Learned estimates of DFT results for known or invented materials (not simulated directly):

With ML-r2SCAN with hybrid band edges, we obtain for amorphous Al0.8La0.2O1.5 on 4H-SiC (remark: a learned potential made the glass; this method failed a lab check) a conduction band offset (barrier for electrons) of 1.08 eV.